Machine-learned estimates follow: all values approximate what the named method would give, and none is a calculation or measurement. Some random noise has been added.

Estimated r2SCAN+rVV10 work of separation (relaxed separated slabs minus the joined interface, per unit area, with the impurity on its preferred side) for an overlayer of CoAl(110) on Co-terminated FeSi-structured CoSi(111) with an amount of aluminum equivalent to 0.54 ML at the buried interface (remark: this method has passed no lab check, and failed one on pairs that react): 3.20 J m⁻².
In this work, the segregation energy per dopant atom for boron at a site normally held by Si at the buried interface of Ni2Ge (Co2Si type)-covered Si(110) (remark: an idealized interface) at the estimated r²SCAN level is -0.3 eV.
In the case of one beryllium atom in place of a host Si atom at the boundary between Si(001) and a film of YIn3 (relaxed from COD 1539399) (remark: an idealized interface), the segregation energy (best interface site versus semiconductor bulk, negative values favour pile-up) from estimated r²SCAN is -1.6 eV.
For Te on O's site next to interstitial Na in cubic Sc2O3 (Ia-3), the complex binding energy for neutral defects (positive if bound) expected from estimated HSE06 is -0.21 eV.
With estimated HSE06, the interstitial-to-cluster binding energy for diamond cubic Si (Fd-3m) containing the Pt_i defect attached to a dopant-vacancy complex of composition Zn4V (remark: all defects neutral) is about 2.2 eV.
Based on estimated HSE06, the interstitial trapping energy for the Ga3V cluster in Si after capturing an interstitial fluorine atom (remark: all defects neutral) is estimated at about 3.22 eV.
Property: complex binding energy (neutral defects, energy cost of separating the pair); system: a H_Se-Sb_Se pair in cubic zinc selenide; estimated HSE06 value: 1.2 eV.
With estimated r2SCAN+rVV10, the interfacial work of separation for the Pt(111)/ZrO2(001) (baddeleyite type) stack with a sheet density of 8.4e14 nitrogen atoms per cm² between the layers (remark: this method failed a lab check: a work of adhesion's change between two substrates) is 0.73 J m⁻².
The table lists the estimated r2SCAN+rVV10 relaxed film-substrate work of separation for Sb(0001) in contact with fluorite-structured CoSi2(110) across an interface containing 4.2 atoms/nm² of hydrogen (remark: this method has passed no lab check, and failed one on pairs that react) as 1.07 J m⁻².
In estimated HSE06, the complex binding energy (> 0 is attractive) for neutral defects associated with a pair made of a molybdenum interstitial defect and the carbon vacancy (Mo_{i}–V_{C}) in 3C-CSi is 4.63 eV.
